Learned estimates of DFT results for materials that may not exist (not first-principles results)

[ML-r2SCAN+rVV10 shifted to the HSE06 gap] Ca4GeTe5 in I4: lowest photon energy with direct absorption coefficient α_dir ≥ 1 μm⁻¹ = 2.53 eV
[ML-r2SCAN+rVV10 shifted to the HSE06 gap] Tl3InCl6 in C2, no. 5: lowest photon energy with direct absorption coefficient α_dir ≥ 1 μm⁻¹ = 4.12 eV
[ML-r2SCAN+rVV10 shifted to the HSE06 gap] Ba6SbP3 in I-42d, no. 122: lowest photon energy with direct absorption coefficient α_dir ≥ 1 μm⁻¹ = 1.37 eV
[ML-r2SCAN shifted to the HSE06 gap] YNbHgO4 in P3m1: lowest photon energy with direct absorption coefficient α_dir ≥ 1 μm⁻¹ = 2.71 eV
[ML-r2SCAN shifted to the HSE06 gap] K2PdIF3 in Amm2, no. 38: lowest photon energy with direct absorption coefficient α_dir ≥ 1 μm⁻¹ = 3.19 eV
[ML-r2SCAN shifted to the HSE06 gap] NaAl4NO11 in Cm, no. 8: lowest photon energy with direct absorption coefficient α_dir ≥ 1 μm⁻¹ = 5.14 eV
[ML-r2SCAN+rVV10 shifted to the HSE06 gap] LuY7Br12 in R-3, no. 148: lowest photon energy with direct absorption coefficient α_dir ≥ 1 μm⁻¹ = 0.83 eV
[ML-r2SCAN shifted to the HSE06 gap] Na4Np3PuS8 in R-3m, no. 166: lowest photon energy with direct absorption coefficient α_dir ≥ 1 μm⁻¹ = 1.52 eV
[ML-r2SCAN+rVV10 shifted to the HSE06 gap] YRb3Sc2Te6 in C2/m: lowest photon energy with direct absorption coefficient α_dir ≥ 1 μm⁻¹ = 2.46 eV
[ML-r2SCAN+rVV10 shifted to the HSE06 gap] K9TlIn3Br21 in P3, no. 143: lowest photon energy with direct absorption coefficient α_dir ≥ 1 μm⁻¹ = 2.55 eV
[ML-r2SCAN+U shifted to the HSE06 gap] CaNa2NiF6 in Pmmn, no. 59: lowest photon energy with direct absorption coefficient α_dir ≥ 1 μm⁻¹ = 6.81 eV
[ML-r2SCAN+U shifted to the HSE06 gap] CuCaMn3O8 in Cm, no. 8: lowest photon energy with direct absorption coefficient α_dir ≥ 1 μm⁻¹ = 2.89 eV
[ML-r2SCAN+rVV10 shifted to the HSE06 gap] Cs6RaBr8 in Fm-3m, no. 225: lowest photon energy with direct absorption coefficient α_dir ≥ 1 μm⁻¹ = 5.59 eV
[ML-r2SCAN shifted to the HSE06 gap] ZnInAlS4 in I-4, no. 82: lowest photon energy with direct absorption coefficient α_dir ≥ 1 μm⁻¹ = 3.42 eV
[ML-r2SCAN+rVV10 shifted to the HSE06 gap] C6H2F6O2 in P21/c, no. 14: lowest photon energy with direct absorption coefficient α_dir ≥ 1 μm⁻¹ = 5.23 eV
[ML-r2SCAN+rVV10 shifted to the HSE06 gap] RbAg2AsSe4 in I222, no. 23: lowest photon energy with direct absorption coefficient α_dir ≥ 1 μm⁻¹ = 1.76 eV
[ML-r2SCAN+rVV10 shifted to the HSE06 gap] H20C20SN2O5 in P-1, no. 2: lowest photon energy with direct absorption coefficient α_dir ≥ 1 μm⁻¹ = 3.03 eV
[ML-r2SCAN shifted to the HSE06 gap] NiSiS4 in P21/c, no. 14: lowest photon energy with direct absorption coefficient α_dir ≥ 1 μm⁻¹ = 2.22 eV
[ML-r2SCAN shifted to the HSE06 gap] CuIrS2 in C2/m, no. 12: lowest photon energy with direct absorption coefficient α_dir ≥ 1 μm⁻¹ = 1.57 eV
[ML-r2SCAN shifted to the HSE06 gap + SOC] Ag2Ca3ThSe6 in C2/m, no. 12: lowest photon energy with direct absorption coefficient α_dir ≥ 1 μm⁻¹ = 2.75 eV
[ML-r2SCAN+U shifted to the HSE06 gap] LiCuNiF6 in P42nm, no. 102: lowest photon energy with direct absorption coefficient α_dir ≥ 1 μm⁻¹ = 2.79 eV
[ML-r2SCAN shifted to the HSE06 gap] KRbPOF5 in I4mm: lowest photon energy with direct absorption coefficient α_dir ≥ 1 μm⁻¹ = 8.05 eV
[ML-r2SCAN shifted to the HSE06 gap] AmTi4GeClO11 in C2/m, no. 12: lowest photon energy with direct absorption coefficient α_dir ≥ 1 μm⁻¹ = 2.49 eV
[ML-r2SCAN+U+rVV10 shifted to the HSE06 gap] TlTi2Cl6 in P-31m, no. 162: lowest photon energy with direct absorption coefficient α_dir ≥ 1 μm⁻¹ = 0.88 eV
[ML-r2SCAN+rVV10 shifted to the HSE06 gap] BaSnTe2 in R-3m, no. 166: lowest photon energy with direct absorption coefficient α_dir ≥ 1 μm⁻¹ = 2.01 eV
[ML-r2SCAN+rVV10 shifted to the HSE06 gap] SrMg2Al4ZnSe10 in R-3m: lowest photon energy with direct absorption coefficient α_dir ≥ 1 μm⁻¹ = 2.88 eV
[ML-r2SCAN shifted to the HSE06 gap] C14H22 in P21/c: lowest photon energy with direct absorption coefficient α_dir ≥ 1 μm⁻¹ = 5.30 eV
[ML-r2SCAN+rVV10 shifted to the HSE06 gap] SbS2F6 in P-1, no. 2: lowest photon energy with direct absorption coefficient α_dir ≥ 1 μm⁻¹ = 2.22 eV
[ML-r2SCAN+U shifted to the HSE06 gap] RuV3(PO4)6 in R3, no. 146: lowest photon energy with direct absorption coefficient α_dir ≥ 1 μm⁻¹ = 1.74 eV
[ML-r2SCAN+rVV10 shifted to the HSE06 gap] C16H14O4Te2 in P-1, no. 2: lowest photon energy with direct absorption coefficient α_dir ≥ 1 μm⁻¹ = 2.61 eV
[ML-r2SCAN+rVV10 shifted to the HSE06 gap] La5YO6Te3 in Imm2, no. 44: lowest photon energy with direct absorption coefficient α_dir ≥ 1 μm⁻¹ = 2.78 eV
[ML-r2SCAN shifted to the HSE06 gap] NaSrAlH6 in F-43m: lowest photon energy with direct absorption coefficient α_dir ≥ 1 μm⁻¹ = 4.75 eV